compound & space group & theory & result \\
\hline
Ga(010)/rhombohedral trifluoride-structured AlF3(10−10) & - & ML-r2SCAN+rVV10 with HSE06 band edges & electron injection barrier 2.77 eV \\
CaCo & Cmcm & ML-r²SCAN & formation energy 0.12 eV atom⁻¹ \\